Estimates, from a fitted model

Table. ML-estimated formation enthalpy [eV/atom].
Mn2K6Cs12S11 = -1.28
Rb0.04Cs3.96CdBr6 = -1.86
RbPF6 = -3.00
La3Pb [Fm-3m] = -0.52
Ni3Mg = -0.16
Cu2Si2 = -0.04
Ga3BiO6 [C2/m] = -1.93
scandium iodide = -1.40
NiAl2 = -0.47
Ca6Mg4TeO12 = -2.96
FeSr2F7 = -3.57
HgErNaK2Br8 = -1.69
La12.5Sm2.94ReO23.06 [Fm-3m] = -3.63
Na3SiO2 = -1.67
AgYF4 = -3.32
ZnSr2Ge2S7 = -1.27
Co2O6 = -0.63
GdTb7O12 [I212121] = -3.85
Ba(AsF6)2 = -2.70
Rb5Si3 = -0.10
Na5Ti2Ge2PO13 [P-1] = -2.53
dichlorine trioxide = 0.01
PtRh3 = -0.02
Nd5Te3 = -1.30